Machine-learning estimates, not calculations

At the ML-estimated HSE06 hybrid DFT level, the (Ti_Hf–Nb_Hf) defect complex in baddeleyite-type HfO₂ shows a binding energy for (Nb_Hf-Ti_Hf)′′ formed from Nb_Hf′ + Ti_Hf′ (positive = bound) of -0.17 eV.